{"formula": "tetragonal BaCo2NdO5(112) surface", "sg": "P4/mmm", "xc": "ML-r2SCAN", "surface energy [J/m²]": 1.0}
{"formula": "trigonal Fe5Ga2Ta5(01-11) surface", "sg": "P3", "xc": "ML-r2SCAN", "surface energy [J/m²]": 2.6}
{"formula": "tetragonal Lu5Pd2Sn(001) surface", "sg": "I4/mcm", "xc": "ML-r2SCAN", "surface energy [J/m²]": 1.1}
{"formula": "hexagonal C6CrHf12Sn5(10-10) surface", "sg": "P-62m", "xc": "ML-PBEsol", "surface energy [J/m²]": 1.9}
{"formula": "monoclinic vanadium oxyphosphate (VO(PO4))", "sg": "Cc", "case": "(010) face", "xc": "ML-r2SCAN", "surface energy [J/m²]": 0.9}
{"formula": "trigonal As5CrO36Sr24(010) surface", "sg": "P-3", "xc": "ML-r2SCAN", "surface energy [J/m²]": 0.8}
{"formula": "Sr4Ca4P2S5", "sg": "C2/m", "case": "(20-1) surface", "xc": "ML-r2SCAN", "surface energy [J/m²]": 0.5}
{"formula": "tetragonal Al3GeMn(301) surface", "sg": "I4/mmm", "xc": "ML-r2SCAN", "surface energy [J/m²]": 1.0}